Crystal & Space group & Theory & Conduction-band effective mass [m_e] \\
\hline
trigonal Bi$_{2}$Mg$_{6}$O$_{9}$ & P$\bar{3}$ & ML-r²SCAN & 0.79 \\